Surrogate-model predictions

Task: estimate the estimated HSE06 result for Be<sub>Hf</sub>-Nb<sub>Hf</sub> in o-hafnium dioxide in #29.
Answer: binding energy for Fermi level at the conduction band minimum (energy released on pairing) -0.8 eV